Machine-learning estimates for known or invented materials:

(Na,Tm)Ox-inserted amorphous SiO₂/HfO₂ (inserted cations: 50% Na, 50% Tm) was studied in ML-r2SCAN (remark: a learned potential made the glass; this method failed a lab check; the HfO2 is largely crystalline), where its Vt shift equals -1.033 V.
Within ML-r2SCAN, Sm₃LuScBiO₉ (111) (Ia3̄, No. 206) (from the bulk band edges) (remark: 4f levels left out) is found to have an IP of 5.23 eV.
Within ML-HSE06, a B atom occupying a C lattice site in Al₄C₂SeS (I4̄, No. 82) (remark: further charges may be stable) is found to have a donor level (+/0) above Ev of 0.57 eV.
Within ML-r²SCAN+rVV10 with HSE06 band edges, the Sn(100)/β-silicon nitride-type Si₃N₄(101̄0) interface is found to have a Schottky barrier Φn of 3.48 eV.
Within ML-r2SCAN, Si₂₂.₇Sc₁₀.₄Ti₄.₁O₅₀.₃N₁₂.₆ glass (remark: a learned potential made the glass) is found to have an estimated Eg (with band tails) of 2.52 eV.
Zr in the Al matrix (T = 750 K) was studied in ML-r2SCAN, where its free energy of solute segregation to grain boundaries equals -0.43 eV.
In0.75Al0.25As/InAs0.625P0.375 on GaAs(001) was studied in ML-HSE06+SOC (remark: this method failed a lab check), where its conduction-band offset (InAs₀.₆₂₅P₀.₃₇₅ minus In₀.₇₅Al₀.₂₅As) equals -0.19 eV.
Tc in Ag at 500 K was studied in ML-r2SCAN, where its free energy of solute segregation to grain boundaries equals -0.04 eV.
Within ML-r²SCAN with hybrid band edges, amorphous Al0.5Si0.5O0.7N0.7 on monolayer WSe2 (remark: a learned potential made the glass; this method failed a lab check) is found to have a conduction band offset (Al₀.₅Si₀.₅O₀.₇N₀.₇ minus WSe₂) of 1.37 eV.
The (100) surface of titanium tungsten nitride (Ti₃WN₆) (Fdd2, No. 43) was studied in ML-r²SCAN+rVV10, where its IP equals 5.63 eV.
In0.1875Ga0.8125As0.625Sb0.375/In0.1875Ga0.8125As0.8125P0.1875 on GaAs(110) was studied in ML-HSE06+SOC (remark: this method failed a lab check), where its conduction-band offset (In₀.₁₈₇₅Ga₀.₈₁₂₅As₀.₈₁₂₅P₀.₁₈₇₅ minus In₀.₁₈₇₅Ga₀.₈₁₂₅As₀.₆₂₅Sb₀.₃₇₅) equals 0.01 eV.
NaNi₂MoC₈N₁₁ (P1̄, No. 2) (evaluated at temperature T = 300 K) was studied in ML-r2SCAN, where its lattice thermal conductivity without isotope scattering equals 2.41 W m⁻¹ K⁻¹.
BeInPO₄ (Pna2₁, No. 33) was studied in ML-r2SCAN, where its modulus of rigidity equals 30.2 GPa.
Within ML-r2SCAN, Hf₂Ti₃CdIr₂Pt₁₀ (P4/mmm, No. 123) is found to have a bare plasma frequency ωpl of 3.31 eV.
potassium lithium oxide (K₆Li₄O₅) (P222₁, No. 17) was studied in ML-HSE06, where its ΔHf equals -1.31 eV/atom.
the V-Co-Be compound VCoBe (Imma, No. 74) was studied in ML-r2SCAN, where its modulus of rigidity equals 113 GPa.
Within ML-r2SCAN, CaMg2S3 (P-3m1) is found to have an optical permittivity ε_opt of 4.87.
Within ML-r²SCAN on a learned potential's paths, Rh migration by the interstitial mechanism in Ti4Rh5 (I212121) (path: the easiest) is found to have a diffusion barrier of 0.38 eV.
Within ML-r2SCAN, AuCo3 (I-4) is found to have a modulus of rigidity of 55 GPa.
the K(110)/Mo-ended MoC(0001) interface was studied in ML-r²SCAN+rVV10 (remark: this method failed a lab check), where its work of separation equals 1.02 J m⁻².
Within ML-r2SCAN, the (010) surface of lanthanum yttrium sulfide (LaY₃S₆) (C2/m, No. 12) is found to have an IP of 5.64 eV.
Within ML-HSE06+SOC, Ga₀.₀₆₂₅Al₀.₉₃₇₅As/Hg₀.₀₆₂₅Zn₀.₁₈₇₅Cd₀.₇₅S on InP(001) (remark: this method failed a lab check) is found to have a valence-band offset (Al₀.₉₃₇₅Ga₀.₀₆₂₅As minus Hg₀.₀₆₂₅Zn₀.₁₈₇₅Cd₀.₇₅S) of 1.01 eV.
Within ML-HSEsol, Mo₂GaAlGeSi (P4mm, No. 99) is found to have an estimated band gap of 0.03 eV.
The (112̄) surface of holmium mercury oxide (Ho₂HgO₄) (C2/m, No. 12) was studied in ML-r2SCAN, where its surface energy σ equals 0.77 J m⁻².
Ga₀.₆₂₅Al₀.₃₇₅Sb/Al₀.₆₂₅In₀.₃₇₅As on InP(001) was studied in ML-HSE06+SOC (remark: this method failed a lab check), where its conduction-band offset (In₀.₃₇₅Al₀.₆₂₅As minus Al₀.₃₇₅Ga₀.₆₂₅Sb) equals -0.27 eV.
Within ML-r2SCAN, Zn₃Cu₄Si₃Hg₂Te₆S₆ (C2, No. 5) (evaluated at temperature T = 300 K) is found to have a lattice thermal conductivity without isotope scattering of 1.26 W m⁻¹ K⁻¹.
B₃₄.₇Ba₉.₈O₄₂.₇N₁₂.₈ glass was studied in ML-r²SCAN+rVV10 (remark: a learned potential made the glass), where its volumetric mass density equals 3.25 g/cm³.
The (001) surface of praseodymium magnesium oxide (PrMgO₃) (Pnma, No. 62) was studied in ML-RPBE, where its RPBE-calculated sulfur adsorption energy ΔE_S* equals -0.33 eV.
Within ML-r2SCAN, Co2Si (I4/mcm) is found to have a room-temperature resistivity of 27.5 micro-ohm cm.
Sr₃MgGeS₂ (P4/nmm, No. 129) was studied in ML-HSE06, where its estimated band gap equals 0.21 eV.
Al₂Re₄B₂₄Os₂C₃ (P3̄m1, No. 164) was studied in ML-r2SCAN, where its modulus of rigidity equals 235 GPa.
A neutral O vacancy in Sr₂GeO₄ (I4/mmm, No. 139) (O-rich limit) was studied in ML-r2SCAN, where its formation energy equals 5.07 eV.